compound & space group & case & functional & remark & result \\
\hline
Ag$_2$CdGeO$_4$ & #82 & - & ML-r2SCAN & - & highest figure of merit for piezoelectric energy harvesting 6.9 GPa \\
AcPd$_2$Ge$_2$ & #15 & (021) surface plane & ML-r2SCAN & - & azimuthally averaged tensile surface stress 1.0 N/m \\
NaCdVO$_4$ & #63 & for T = 300 K & ML-r2SCAN & - & κ$_L$ 2.2 W/(m K) \\
Sr$_4$CaGa$_3$N$_6$ & #81 & - & ML-r2SCAN & - & Poisson's ratio ν 0.28 \\
Ho2GeO5 & I41/amd & - & ML-r2SCAN & - & elastic constant C$_{66}$ 55 GPa \\
Sc$_4$AuCu$_3$ & #123 & - & ML-r2SCAN & - & ⟨ε$_2$^inter⟩ (800–2500 nm) 20 \\
Tl$_2$LiPaSe$_4$ & #10 & - & ML-r2SCAN + SOC & - & valence-band spin-splitting energy 0.0 meV \\
SrCa$_5$Sb$_4$ & #155 & - & ML-r2SCAN+rVV10 and r2SCAN & - & Fröhlich polaron coupling constant for holes 1.0 \\
Sc$_2$V$_4$Si$_3$C$_3$ & #15 & - & ML-r2SCAN & - & imaginary part of the dielectric constant due to interband transitions at 0.75 eV 46 \\
Bi$_2$InNbO$_7$ & #14 & - & ML-r2SCAN shifted to the HSE06 gap & - & direct-transition absorption onset at α = 10 × 10⁴ cm⁻¹ 4.2 eV \\
BaSr(SO4)2 & P-3m1 & - & ML-HSE06 & - & estimated E$_g$^dir 7.1 eV \\
Sr$_7$Ca$_3$Cd$_6$Ga$_2$Si$_9$Au$_3$ & #69 & - & ML-r2SCAN & - & reflectance at a wavelength of 633 nm 44 % \\
GaAs0.3125Sb0.6875/AlAs0.5625Sb0.4375 on GaAs(110) & - & - & ML-HSE06 + SOC & - & estimated bandgap of the first layer 0.50 eV \\
amorphous 89.5HfO$_2$·10.5Sc$_2$O$_3$ & - & - & ML-r2SCAN+rVV10 & a learned potential made the glass & average nearest-neighbor bond length 2.11 Å \\
orthorhombic AuSn$_4$(010)/monoclinic ZnAs$_2$(100) & - & - & ML-r2SCAN+rVV10 & - & shortest interfacial contact distance 2.6 Å \\
Na$_2$LiAlP$_2$ & #17 & - & ML-HSE06 & - & volume per atom 19 Å^3/atom \\
CaCdO2 & I41/amd & - & ML-r2SCAN & - & c-axis hole mass m$_h$,c 2.2 mₑ \\
Ba$_2$Zr$_3$B$_2$O$_{11}$ & #19 & - & ML-r2SCAN & - & largest effective e$_{31}$ of a substrate-clamped film 0.31 C/m² \\
Na$_2$O(110) (antifluorite structure)–Cr(110) interface & - & - & ML-r2SCAN+rVV10 & - & interfacial separation 1.9 Å \\
Sr$_2$Y$_6$HgBi$_2$Sb$_5$ & #7 & - & ML-r2SCAN+rVV10 & - & minimum plasma frequency 1.2 eV \\
Al$_2$SbAs & #122 & - & ML-r2SCAN+rVV10 & - & lattice vibrational free energy at 1000 K -344 meV/atom \\
orthorhombic PdSe$_2$(001)/orthorhombic FeSe$_2$(101) interface & - & - & ML-r2SCAN+rVV10 with HSE06 band edges & - & ΔE$_c$ (film relative to the substrate) -0.8 eV \\
Hf$_3$TiO$_2$ & #162 & - & ML-r2SCAN & - & lattice vibrational free energy at 100 K 43 meV/atom \\
CsBeAgTe$_2$ & #129 & - & ML-r2SCAN & - & m$_e$*[001] 0.9 mₑ \\
FePd$_8$Au$_3$ & #2 & neutral V$_{Fe}$ defect & ML-r2SCAN & - & ΔM$_{tot}$ per vacancy -3.28 μ_B \\
Sc$_2$MoSb & #123 & - & ML-r2SCAN & - & DOS(E$_F$) 0.46 per eV per atom \\
CuSn$_2$GePd$_3$ & #216 & - & ML-r2SCAN & - & reflection dip wavelength λ$_{dip}$ 493 nm \\
gallia & #12 & Ni$_{Ga}$ defect & ML-HSE06 & further charges may be stable & donor ionization energy (+1/0) 2.9 eV \\
BaRu2Se4 & P21/m & - & ML-r2SCAN+rVV10 & - & elastic constant C$_{12}$ 40 GPa \\
CuHgSe$_2$ & #122 & - & ML-HSE06 & - & μ$_{0M}$ 0.03 T \\
Sm2CrO2 & I4/mmm & - & ML-r2SCAN & - & DOS(E$_F$) 0.22 per eV per atom \\
AuBi$_2$Mo & #123 & - & ML-r2SCAN & - & hyperbolic window width 0.00 eV \\